A fitted model's guesses for materials that may not exist (not first-principles results)

When the orthorhombic AgCu$_{2}$PS$_{4}$(010)/cubic SrTiO$_{3}$(100) heterojunction, coincidence cell 2 is calculated with ML-r²SCAN+rVV10 with HSE06 band edges, the barrier height for holes going from AgCu$_{2}$PS$_{4}$ to SrTiO$_{3}$ is 0.89 eV.
When the cubic CaS(100)/cubic Gd$_{2}$O$_{3}$(110) heterojunction is calculated with ML-r²SCAN+rVV10 with HSE06 band edges (remark: 4f levels left out), the barrier height for holes going from CaS to Gd$_{2}$O$_{3}$ is 1.54 eV.
We ran ML-r²SCAN+rVV10 with HSE06 band edges on the cubic CdTe(110)/tetragonal MgF$_{2}$(110) heterojunction and found that its barrier height for holes going from CdTe to MgF$_{2}$ is 5.67 eV.
We ran ML-r²SCAN+rVV10 with HSE06 band edges on the orthorhombic AgCuS(010)/TiO$_{2}$(101) [I4$_{1}$/amd] heterojunction and found that its barrier height for holes going from AgCuS to TiO$_{2}$ is 2.62 eV.